Surrogate-model predictions

Within estimated HSE06, K on Ga's site next to Sc on Ga's site in zinc-blende GaP is found to have a binding energy (positive if they attract) (between neutral defects) of 0.17 eV. Silicon replacing a zirconium atom beside aluminum in place of one hafnium atom in HfZrO4 [Pc] (an ordered alloy) was studied in ML-estimated HSE06, where its charge-neutral pair binding energy equals 0.64 eV. The Sr_Sn-V_O pair in alpha-SnO was studied in ML-HSE06, where its binding energy (positive if they attract) (Fermi level at mid-gap) equals 0.08 eV. The nearest-neighbour configuration of the Mn interstitial and the N_i defect in cubic Sc2O3 [Ia-3] was studied in ML-estimated HSE06, where its binding energy at E_F = the conduction band's bottom equals 0.09 eV. W on Ga's site next to a vacancy of Ga in wurtzite GaN was studied in surrogate HSE06, where its binding energy with the Fermi level at the conduction band's bottom equals 1.78 eV. The nearest-neighbour pair of the Co_i defect and the Si-on-O substitution in alpha-Al2O3 [R-3c] was studied in ML-predicted HSE06, where its energy lowering upon pairing, Si_O(-2) + Co_i(-1) → Si_O–Co_i(-3) equals 0.85 eV. Within surrogate HSE06, Cl on the O sublattice immediately neighbouring one Ni atom in an interstitial position in tetragonal SrTiO3 [I4/mcm] is found to have a neutral binding energy of -0.01 eV. Within ML-estimated HSE06, Re at a Zn site paired with a Zn atom at an interstitial site in wurtzite ZnO [P63mc] is found to have a binding energy associated with Re_Zn(+1) + Zn_i(+2) → Re_Zn–Zn_i(+3) of -0.78 eV. A single F interstitial immediately neighbouring the Al-on-Ga substitution in zinc-blende GaAs was studied in surrogate HSE06, where its binding energy with the Fermi level at the conduction band's bottom equals 0.23 eV. Within ML-HSE06, a nearest-neighbor pair of Mg substituting for Sn and Cl on the O site in rutile SnO2 [P42/mnm] is found to have a complex binding energy for total charge +3 of 1.88 eV. Within ML-HSE06, Pd replacing a Si atom next to a C interstitial in diamond cubic Si [Fd-3m] is found to have a fixed-charge binding energy for Pd_Si(0) + C_i(0) → Pd_Si–C_i(0) of 1.6 eV. Ag substituting for Zr paired with the Zr vacancy in monoclinic ZrO2 [P21/c] was studied in ML-predicted HSE06, where its charge-conserving binding energy for Ag_Zr(-3) + v_Zr(0) → Ag_Zr–v_Zr(-3) equals 0.98 eV. Within ML-HSE06, a single O atom replacing C immediately neighbouring Sn substituting for C in 4H-SiC [P63mc] is found to have a binding energy (positive if they attract) (Fermi level at mid-gap) of 0.62 eV. Substitutional I on the N sublattice paired with an extra, interstitial F atom in bulk hexagonal BN was studied in estimated HSE06, where its Fermi-level-dependent binding energy at the conduction band's bottom equals 1.16 eV. A nearest-neighbor pair of an extra, interstitial Co atom and Cd on the In site in zinc-blende InP was studied in ML-HSE06, where its binding energy of the pair in charge state 0 equals 0.49 eV. O on N's site next to O on N's site in wurtzite AlN was studied in ML-predicted HSE06, where its binding energy (positive if they attract) (O_N(-1) + O_N(-1) → O_N–O_N(-2)) equals 0.33 eV. Substitutional Ag on the C site with Ge at a site normally held by C as its nearest neighbour in C [Fd-3m] was studied in estimated HSE06, where its binding energy (positive if they attract) (Ag_C(-3) + Ge_C(0) → Ag_C–Ge_C(-3)) equals -1.25 eV. Within ML-predicted HSE06, a single Ni atom replacing Hf and Ta on the Hf sublattice on neighbouring sites in monoclinic HfO2 [P21/c] is found to have a reaction energy gain for Ni_Hf(-2) + Ta_Hf(+1) → Ni_Hf–Ta_Hf(-1) of 0.61 eV. A complex of C in place of one Si atom and Li in place of one Si atom in beta-Si3N4 was studied in estimated HSE06, where its binding energy (positive if they attract) (C_Si(-2) + Li_Si(-3) → C_Si–Li_Si(-5)) equals -1.43 eV. Within ML-predicted HSE06, the nearest-neighbour pair of a single K interstitial and a single Mn interstitial in monoclinic Ga2O3 is found to have a complex binding energy, K_i(+1) + Mn_i(+2) → K_i–Mn_i(+3) of -0.62 eV. A nearest-neighbor pair of a missing O atom and Mo substituting for Cu in cuprite (Cu2O) was studied in ML-HSE06, where its fixed-charge binding energy for Mo_Cu(+1) + v_O(0) → Mo_Cu–v_O(+1) equals 0.08 eV. The Ta_Zn-W_In pair in crystalline InGaZnO4, with Ga and Zn ordered in rows was studied in ML-HSE06, where its fixed-charge binding energy (q = +3) equals -0.39 eV. Within ML-estimated HSE06, the nearest-neighbour configuration of one Y atom in place of a host La atom and the H_i defect in rhombohedral LaAlO3 is found to have a binding energy (positive if they attract) (Y_La(0) + H_i(-1) → Y_La–H_i(-1)) of 0.1 eV. A vacant O site and Mn at a site normally held by In side by side in bixbyite In2O3 was studied in ML-HSE06, where its binding energy (Fermi level at the conduction band's bottom) equals 0.29 eV. A single Mg atom replacing Si with a single Te atom replacing O as its nearest neighbour in α-quartz SiO2 was studied in ML-HSE06, where its Fermi-level-dependent binding energy at mid-gap equals 2.39 eV. Within estimated HSE06, Sc on Si's site next to interstitial F in SiGe, ordered as zinc blende (the real alloy is random) is found to have a charge-neutral pair binding energy of 1.54 eV. Ge on the O site paired with substitutional Nb on the Ge sublattice in rutile GeO2 [P42/mnm] was studied in ML-estimated HSE06, where its Fermi-level-dependent binding energy at mid-gap equals 0.12 eV. Cr at an interstitial site adjacent to the Hf_Cd substitutional defect in zinc-blende CdTe was studied in estimated HSE06, where its binding energy for Hf_Cd(+2) + Cr_i(0) + e⁻ → Hf_Cd–Cr_i(+1) equals 0.36 eV. Within estimated HSE06, the nearest-neighbour pair of As occupying one Zr site and Zn at a site normally held by Si in zircon-type ZrSiO4 is found to have a binding energy associated with As_Zr(+1) + Zn_Si(-1) → As_Zr–Zn_Si(0) of 1.08 eV. Si on the Ga sublattice directly beside the N-on-As substitution in CuAu-type InGaAs2 (an ordered alloy) was studied in surrogate HSE06, where its complex binding energy for total charge +1 equals -0.03 eV. Within ML-HSE06, C on Ti's site next to a vacancy of Ti in rutile TiO2 [P42/mnm] is found to have a binding energy (positive if they attract) (C_Ti(+2) + v_Ti(0) → C_Ti–v_Ti(+2)) of 0.96 eV. Within ML-estimated HSE06, a Ta_La substitution next to a H interstitial in hexagonal La2O3 is found to have a fixed-charge binding energy (q = +1) of 0.79 eV.